Estimated by a model fitted to DFT

Formula	Symmetry	System	Theory	Remark	Result
C	Fd-3m	Zn migration by the interstitial mechanism, diamond-cubic, charge +2	ML-estimated r2SCAN	-	long-range migration barrier 2.07 eV
4H-SiC	P63mc	Cl_C-Mn_i complex	surrogate HSE06	-	stabilization energy of the pair in Cl_C(+3) + Mn_i(+1) → Cl_C–Mn_i(+4) -1.35 eV
c-Si	-	substitutional vanadium paired with a Fe interstitial	ML-estimated HSE	shallow levels aren't counted	(+/0) charge transition level above the VBM 0.66 eV
bulk 2H-MoS2	-	complex of a copper atom occupying a molybdenum site and substitutional tantalum on the molybdenum sublattice	estimated HSE06	-	charge-conserving binding energy for Cu_Mo(-1) + Ta_Mo(-1) → Cu_Mo–Ta_Mo(-2) -0.27 eV